formula	space group	case	method	tensile surface stress averaged over directions [N/m]
Ho<sub>3</sub>VO<sub>8</sub>H<sub>3</sub>	#55	(010) surface plane	ML-r2SCAN+U	0.86
CuNi2AgGeF12	P42/mnm	(001) surface	ML-r2SCAN	0.18
CuAsOSe	#4	(10-1) surface plane	ML-r2SCAN	-0.05
Tm<sub>6</sub>TeO<sub>12</sub>	#86	(001) surface plane	ML-r2SCAN	1.60
KEuP	Pnma	(100) surface	ML-r2SCAN+rVV10	0.42
intermetallic Y<sub>4</sub>Ag<sub>3</sub>Mn	#123	(104) surface plane	ML-r2SCAN	0.79
Sb3Te4	C2/m	(40-1) surface	ML-r2SCAN+rVV10	0.26
MgSrAsF	#129	(102) surface plane	ML-r2SCAN	0.66
intermetallic HfMoZn<sub>4</sub>	#216	(110) surface plane	ML-r2SCAN	1.77
hafnium tantalum carbide Hf<sub>2</sub>TaC<sub>3</sub>	#12	(112) surface plane	ML-r2SCAN	3.26
Zn<sub>2</sub>Si<sub>3</sub>S<sub>8</sub>	#212	(100) surface plane	ML-r2SCAN	0.18
Zn<sub>2</sub>V<sub>2</sub>O<sub>7</sub> (zinc pyrovanadate)	#12	(110) surface plane	ML-r2SCAN+U	2.27
hafnium telluride Hf<sub>4</sub>Te<sub>5</sub>	#164	(10-10) surface plane	ML-r2SCAN+rVV10	0.42
actinium hafnium oxide Ac<sub>2</sub>HfO<sub>5</sub>	#62	(101) surface plane	ML-r2SCAN	1.18
Zn2Cu2S6	C2/m	(010) surface	ML-r2SCAN+rVV10	0.34
barium lanthanum indium sulfide Ba<sub>2</sub>LaInS<sub>5</sub>	#36	(110) surface plane	ML-r2SCAN+rVV10	0.14